Surrogate-model predictions

| crystal | method | remark | work of separation [J/m²] |
|---|---|---|---|
| Sr$_{3}$V$_{2}$O$_{8}$(0001) covered by NbB$_{2}$(0001) | ML-r2SCAN+rVV10 | this method failed a lab check: work of separation | 1.08 |
| Pnma TiSi(001) on Im-3m Cs(110) | ML-r2SCAN+rVV10 | - | 0.76 |
| Ru$_{5}$Si$_{3}$(010) covered by Au(111) | ML-r2SCAN+rVV10 | - | 2.98 |
| R32 Ni3Se2(10-11) on P63/mmc YCuO2(11-20) | ML-r2SCAN+rVV10 | this method failed a lab check: work of separation | 0.9 |
| Ba$_{2}$SnO$_{4}$(001) covered by BaS(100) | ML-r2SCAN+rVV10 | - | 0.43 |
| Zr$_{5}$Te$_{4}$(110) covered by ScAs(100) | ML-r2SCAN+rVV10 | - | 1.05 |
| R-3m Bi(01-12) on P-6m2 WC(11-20) | ML-r2SCAN+rVV10 | - | 2.28 |
| TiH$_{2}$(112) covered by WN(0001) | ML-r2SCAN+rVV10 | - | 3.87 |
| Pd$_{4}$Se(001) covered by Nb$_{3}$Au(100) | ML-r2SCAN+rVV10 | - | 4.92 |
| I41md NbAs(101) on Imma Zn2SnO4(101) [spinel (111)] | ML-r2SCAN+rVV10 | this method failed a lab check: work of separation | 1.43 |
| KCl(100) covered by Ba$_{2}$PbO$_{4}$(001) | ML-r2SCAN+rVV10 | - | 0.77 |
| R-3c Zr3O(11-23) on Pm-3m SrTl(110) | ML-r2SCAN+rVV10 | - | 1.97 |
| Mo(110) covered by MnPt(001) | ML-r2SCAN+rVV10 | - | 4.47 |
| K$_{3}$OI(110) covered by Cu$_{3}$Ge(100) | ML-r2SCAN+rVV10 | this method failed a lab check: work of separation | 0.43 |
| Ag(001) bonded to scheelite-type HfGeO$_{4}$(112) | ML-r2SCAN+rVV10 | this method failed a lab check: a work of adhesion's change between two substrates | 1.19 |
| Na(110) on WSi2(110) (molybdenum disilicide structure) | ML-r2SCAN+rVV10 | this method has passed no lab check, and failed one on pairs that react | 1.37 |